Machine-learning estimates, not calculations

magnesium oxide (MgO), N_{O}–Se_{O} center / ML-HSE06 (remark: shallow levels aren't counted) / trap level Et − Ev (−/0) 2.78 eV